Estimated by a model fitted to DFT

Br interstitial migration in ZnTe (q = +3) was studied in surrogate hybrid DFT (HSE06), where its migration barrier equals 1.42 eV. Within ML-estimated DFT (r2SCAN), the I–vacancy pair moving on the Se sublattice in ZnSe (q = +1) is found to have a migration barrier of 2.33 eV. Within estimated hybrid DFT (HSE06), S interstitial migration in CdTe (q = +2) is found to have a migration barrier of 0.81 eV. Within estimated DFT (r2SCAN), S interstitial migration in cuprite Cu₂O (q = -2) is found to have a migration barrier of 0.37 eV. The F–vacancy pair moving on the Ta sublattice in WC-type TaN was studied in ML-predicted DFT (r2SCAN), where its migration barrier equals 3.97 eV. Mo interstitial migration in zircon-type HfSiO₄ (q = +1) was studied in ML-estimated DFT (r2SCAN), where its migration barrier equals 0.79 eV. Within ML-estimated DFT (r2SCAN), Ni interstitial migration in 3C-SiC (q = +2) is found to have a migration barrier of 2.84 eV. Zr interstitial migration in tetragonal SnO (q = +2) was studied in ML-DFT (r2SCAN), where its migration barrier equals 0.91 eV. Within estimated DFT (r2SCAN), the La–vacancy pair moving on the Zn sublattice in zincblende ZnS (q = -1) is found to have a migration barrier of 1.88 eV. Pt interstitial migration in rhombohedral TaLiO₃ (q = +2) was studied in ML-estimated hybrid DFT (HSE06), where its migration barrier equals 2.24 eV. Ta interstitial migration in bixbyite Sc₂O₃ (q = +2) was studied in estimated DFT (r2SCAN), where its migration barrier equals 2.32 eV. Within ML-hybrid DFT (HSE06), As interstitial migration in zircon-type ZrSiO₄ (q = -1) is found to have a migration barrier of 0.65 eV.